Machine-learning estimates for known or invented materials (not calculations):

Q: What does ML-r2SCAN+rVV10 give for the titanium monoboride (210) (FeB structure)/palladium(111) interface (remark: this method failed a lab check)?
A: The θc is 0 °.

Task: estimate the ML-r2SCAN+rVV10 result for the yttrium orthosilicate (001) (X2 oxyorthosilicate structure)/rhodium(111) interface (remark: this method failed a lab check).
Answer: θc 124 °